These calculated values have been blurred a little, so none is exact

* polar orthorhombic HfO2 (Pca2_1), tantalum substitutional on hafnium neighboring a strontium substitutional on hafnium: approximate HSE (-/2-) double acceptor level below the conduction band 0.91 eV
* monoclinic ZrO2, diffusion of oxygen-site sulfur via oxygen vacancies, q = 0: approximate HSE (remark: In HSE06, in the smaller cell, the end of a hop relaxed to below the form that HSE06's barrier counts from, so that barrier may be too low by about 0.1 eV) barrier to migration in the [0 1 0] direction 2.33 eV
* Si, substitutional bismuth neighboring substitutional aluminum: approximate HSE E_bind ((Al_Si–Bi_Si)⁰ from Al_Si⁻ + Bi_Si⁺, positive = bound) 0.72 eV